Task: estimate the ML-r2SCAN result for Rh6Ir7In16 [Fm-3m].
Answer: F_vib including zero-point energy at 600 K -194 meV per atom

Q: What does ML-r2SCAN give for ScGaN₂ [No. 26]?
A: The F_vib including zero-point energy at 600 K is -26 meV per atom.

Task: estimate the ML-r2SCAN+U result for CoRuF₆ [No. 148].
Answer: F_vib including zero-point energy at 600 K -76 meV per atom

Task: estimate the ML-r2SCAN result for pyrochlore Nd₂Sn₂O₇.
Answer: F_vib including zero-point energy at 600 K -57 meV per atom

Task: estimate the ML-r2SCAN+rVV10 result for RbPSeS₂ [No. 8].
Answer: F_vib including zero-point energy at 600 K -167 meV per atom

Q: What does ML-r2SCAN give for Cs₉Gd₉Y₂F₄₂ [No. 9]?
A: The F_vib including zero-point energy at 600 K is -140 meV per atom.

Task: estimate the ML-r2SCAN result for La3Ga4Ag3C2 [I4/mcm].
Answer: F_vib including zero-point energy at 600 K -177 meV per atom

Q: What does ML-r2SCAN+U give for FeAsO3 [P1]?
A: The F_vib including zero-point energy at 600 K is -56 meV per atom.

Q: What does ML-r2SCAN+rVV10 give for AgGa3P2Te2 [P-4m2]?
A: The F_vib including zero-point energy at 600 K is -167 meV per atom.

Task: estimate the ML-r2SCAN+rVV10 result for SrBe4Te5 [P-1].
Answer: F_vib including zero-point energy at 600 K -143 meV per atom

Task: estimate the ML-r2SCAN+rVV10 result for Rb₂NaRhI₆ [No. 164].
Answer: F_vib including zero-point energy at 600 K -275 meV per atom

Q: What does ML-r2SCAN give for Li₄TeS [No. 123]?
A: The F_vib including zero-point energy at 600 K is -101 meV per atom.